Machine-learning estimates, not calculations

cubic Si (100) on orthorhombic OsP₂ (101) by estimated r2SCAN+rVV10 -> work of separation 2.5 J/m²
I4/mmm WSi2(001) on P43212 Y2Ge2O7(001) by estimated r2SCAN+rVV10 (remark: this method failed a lab check: work of separation) -> work of separation 1.5 J/m²
fcc Au (100) on D8m V₅Si₃ (101) by estimated r2SCAN+rVV10 -> work of separation 3.3 J/m²
tetragonal TiAl (001) on L21 Co₂MnAl (100) by estimated r2SCAN+rVV10 -> work of separation 5.7 J/m²
F-43m GaAs(111)B on Fd-3m Ge(111) by estimated r2SCAN+rVV10 -> work of separation 1.6 J/m²
hexagonal V₂AlC (101̄0) on tetragonal Zr₂Si (101) by estimated r2SCAN+rVV10 -> work of separation 2.4 J/m²
hexagonal Ti₂GaC (0001) on orthorhombic GdAlO₃ (110) by estimated r2SCAN+rVV10 (remark: this method failed a lab check: work of separation) -> work of separation 2.8 J/m²
Pd(111) on Si-ended V3Si(111) (A15 structure) by estimated r2SCAN+rVV10 (remark: this method has passed no lab check, and failed one on pairs that react) -> work of separation 4.5 J/m²
bcc Nb (110) on rhombohedral Ba₂NF (101̄4) by estimated r2SCAN+rVV10 (remark: this method failed a lab check: work of separation) -> work of separation 1.6 J/m²
cubic LaPb₃ (110) on hexagonal NbN (101̄2) by estimated r2SCAN+rVV10 -> work of separation 2.4 J/m²
hexagonal ZrNi₃ (0001) on α-MoGe₂ (100) by estimated r2SCAN+rVV10 -> work of separation 3.5 J/m²
rhombohedral AlF₃ (011̄2) on cubic SrCl₂ (110) by estimated r2SCAN+rVV10 -> work of separation 0.7 J/m²
Cmcm CaSO4(010) on Pmn21 AgCd2GaS4(100) by estimated r2SCAN+rVV10 -> work of separation 0.5 J/m²
WC-type ZrTe (101̄1) on hexagonal Dy (101̄0) by estimated r2SCAN+rVV10 -> work of separation 2.1 J/m²
orthorhombic Cu₂GeTe₃ (010) on hexagonal Nb₂GaC (0001) by estimated r2SCAN+rVV10 -> work of separation 2.9 J/m²
tetragonal TiAl₃ (101) on orthorhombic PtGe₂ (101) by estimated r2SCAN+rVV10 -> work of separation 2.9 J/m²
ZnAl₂O₄ (001)–Nb (110) interface by estimated r2SCAN+rVV10 (remark: this method failed a lab check: a work of adhesion's change between two substrates) -> work of separation 1.6 J/m²
Pm-3m Ti3InN(110) on I-42d AgInSe2(110) by estimated r2SCAN+rVV10 (remark: this method failed a lab check: work of separation) -> work of separation 2.8 J/m²
B2 TiTc (110) on cubic Yb (111) by estimated r2SCAN+rVV10 -> work of separation 2.6 J/m²
PbF₂ (110)–Pt (001) interface by estimated r2SCAN+rVV10 (remark: this method failed a lab check: a work of adhesion's change between two substrates) -> work of separation 0.7 J/m²
fcc Cu (110) on orthorhombic PtF₄ (110) by estimated r2SCAN+rVV10 (remark: this method failed a lab check: work of separation) -> work of separation 2.5 J/m²
polar orthorhombic hafnia-type HfO₂ (110)–V (110) interface by estimated r2SCAN+rVV10 (remark: this method failed a lab check: a work of adhesion's change between two substrates) -> work of separation 2.6 J/m²
bcc Na (110) on orthorhombic YF₃ (010) by estimated r2SCAN+rVV10 (remark: this method failed a lab check: work of separation) -> work of separation 0.4 J/m²
corundum-type Ga₂O₃ (0001)–CuZn (110) interface by estimated r2SCAN+rVV10 (remark: this method failed a lab check: a work of adhesion's change between two substrates) -> work of separation 1.4 J/m²